Predictions of a model fitted to DFT:

[ML-HSE06 + SOC] AlAs/In0.3125Al0.6875As0.5Sb0.5 heterostructure, strained to In0.3125Al0.6875P (001) (remark: this method failed a lab check): band offset VBM(AlAs) − VBM(In0.3125Al0.6875As0.5Sb0.5) = -1.09 eV